Estimated by a model fitted to DFT

At the ML-estimated HSE06 level, the Li_i defect as a nearest neighbour of the Li_i defect in silicon shows a fixed-charge binding energy for Li_i(+1) + Li_i(+1) + 2 e⁻ → Li_i–Li_i(0) of -0.03 eV.
At the ML-HSE06 level, the Ba_Ga-Sn_Ga pair in crystalline InGaZnO4, with Ga and Zn ordered in rows shows a binding energy (Fermi level at mid-gap) of 0.36 eV.
According to ML-estimated HSE06, one F atom in place of a host O atom and Cu occupying one Ti site side by side in rutile (TiO2) has a reaction energy gain for Cu_Ti(-3) + F_O(+1) → Cu_Ti–F_O(-2) of 0.36 eV.
According to ML-predicted HSE06, a complex of strontium substituting for molybdenum and a sulfur vacancy in bulk 2H-MoS2 has an association energy for Sr_Mo(0) + v_S(0) → Sr_Mo–v_S(0) of 1.6 eV.
According to surrogate HSE06, the Be_Si-F_O complex in Si2N2O (Cmc21) has a binding energy (positive if they attract) (Fermi level at mid-gap) of 3.24 eV.
At the ML-HSE06 level, the Sc_Hf-Ta_Hf complex in HfO2 (Pca21) shows a binding energy (positive if they attract) (Sc_Hf(-1) + Ta_Hf(-3) → Sc_Hf–Ta_Hf(-4)) of -0.26 eV.
According to ML-HSE06, interstitial Ga and Be at an interstitial site on neighbouring sites in wurtzite GaN (P63mc) has a binding energy associated with Be_i(+2) + Ga_i(+3) → Be_i–Ga_i(+5) of -2.05 eV.
According to ML-HSE06, a zirconium vacancy beside a La_Zr substitution in m-ZrO2 has a defect-pair binding energy for La_Zr(-1) + v_Zr(0) → La_Zr–v_Zr(-1) of 0.88 eV.
According to surrogate HSE06, an interstitial O atom paired with one F atom in an interstitial position at nearest-neighbour distance in 2H-WSe2 has a binding energy of the complex formed via F_i(-1) + O_i(0) + h⁺ → F_i–O_i(0) of 0.36 eV.
At the ML-predicted HSE06 level, Sn on the Si sublattice and the Se-on-O substitution side by side in hafnon, HfSiO4 shows a binding energy associated with Se_O(+1) + Sn_Si(0) → Se_O–Sn_Si(+1) of 0.5 eV.
At the surrogate HSE06 level, vanadium in an interstitial position paired with an Al substitutional on Ga in GaSb shows a binding energy Eb (> 0 is attractive) for neutral pair from neutral constituents of 0.12 eV.
According to ML-estimated HSE06, a Li_i interstitial beside N substituting for C in C (Fd-3m) has a binding energy evaluated at mid-gap of 0.92 eV.
According to ML-predicted HSE06, a complex of gallium in place of one zinc atom and scandium substituting for zinc in zinc-blende ZnS has an energy gain upon Ga_Zn(-1) + Sc_Zn(+1) → Ga_Zn–Sc_Zn(0) of 0.68 eV.
According to surrogate HSE06, In on Ge's site next to Mg on Ge's site in argutite (GeO2) has a defect-pair binding energy for In_Ge(-1) + Mg_Ge(0) → In_Ge–Mg_Ge(-1) of 0.47 eV.
At the ML-predicted HSE06 level, the Nb_Al substitutional defect with a single Fe interstitial as its nearest neighbour in theta-Al2O3 (C2/m) shows a binding energy (positive if they attract) (Fermi level at the valence band's top) of -2.34 eV.
According to ML-predicted HSE06, the C_Se-Ta_Zn complex in zinc-blende ZnSe (F-43m) has a binding energy (positive if they attract) (C_Se(0) + Ta_Zn(+1) → C_Se–Ta_Zn(+1)) of 0.52 eV.
At the ML-estimated HSE06 level, a complex of F on the C site and an extra, interstitial C atom in 4H-SiC (P63mc) shows a binding energy with the Fermi level at the valence band's top of -0.33 eV.
According to surrogate HSE06, a single O interstitial with Nb substituting for Si as its nearest neighbour in SiGe, ordered as zinc blende (the real alloy is random) has an equilibrium binding energy at mid-gap of 0.4 eV.
According to surrogate HSE06, Be on B's site next to W on B's site in hexagonal BN has a stabilization energy of the pair in Be_B(-1) + W_B(+1) → Be_B–W_B(0) of 1.23 eV.
According to ML-estimated HSE06, a complex of arsenic at a boron site and a vacant arsenic site in cubic BAs (F-43m) has a binding energy (attraction positive) for As_B(+1) + v_As(0) → As_B–v_As(+1) of 3.11 eV.
At the ML-predicted HSE06 level, a complex of La substituting for Ga and Be at a site normally held by Ga at nearest-neighbour separation in cubic GaAs shows a binding energy (positive if they attract) (Fermi level at the conduction band's bottom) of 0.21 eV.
According to surrogate HSE06, a vacancy of N next to interstitial Na in wurtzite AlN has an energy released by the reaction v_N(-2) + Na_i(+1) → v_N–Na_i(-1) of 2.75 eV.
According to ML-HSE06, a complex of P substituting for Si and Sr substituting for Si in α-quartz SiO2 has a binding energy of the neutral pair of 5.93 eV.
According to ML-estimated HSE06, substitutional Ti on the Ga sublattice next to a Ti atom occupying a Ga site in beta-Ga2O3 has a defect-pair binding energy for Ti_Ga(0) + Ti_Ga(0) → Ti_Ga–Ti_Ga(0) of 0 eV.
According to ML-estimated HSE06, a nearest-neighbor pair of a P atom occupying a Sc site and F in place of one O atom in cubic Sc2O3 (Ia-3) has a pair binding energy for a Fermi level at the conduction band's bottom of 1.64 eV.